Ca3AlSi3 in C2/m
functional: ML-r2SCAN
plasma energy: 1.73 eV

Nb, isolated Se solute atom
functional: ML-r2SCAN
heat of solution with respect to the pure elemental solute: -0.81 eV

Zn2Ag5Pt5 in P21
functional: ML-r2SCAN
bulk modulus B0: 161 GPa

tetragonal B4PSn3Y2 in P4mm, No. 99
functional: ML-r2SCAN
plasma energy: 4.75 eV

Cd3ZnTe4 in I-42m, Al on Zn's site
functional: ML-r2SCAN+rVV10 with HSE06 band edges
remark: further charges may be stable
donor level (+/0) above Ev: 1.71 eV

triclinic CsNbO8S2 in P-1, No. 2
functional: ML-r2SCAN
mh*: 10.7 m_e

orthorhombic HfIn2O9Sr4 (1 1 1) in Cmcm, No. 63, from the bulk band edges
functional: ML-HSE06
VBM depth below vacuum: 5.17 eV

Ba9Ca3Mo4N16 in P21, at 300 K
functional: ML-r2SCAN
isotopically pure lattice thermal conductivity: 0.99 W/(m K)

Ge in I41/amd, dilute Ga solute
functional: ML-r2SCAN
heat of solution with respect to the pure elemental solute: 0.08 eV

AlGaAs2(110) covered by Mo3Si
functional: ML-r2SCAN
specific interfacial energy: 1.62 J m-2

orthorhombic BCsP4Si3 in Pbcm, No. 57, B vacancy diffusion, ion charge: 3, path: the easiest
functional: ML-HSE06 on a learned potential's paths
E_mig: 1.66 eV

monoclinic MoO5Zn2 in C2/c, No. 15
functional: ML-r2SCAN
predicted energy gap: 2.21 eV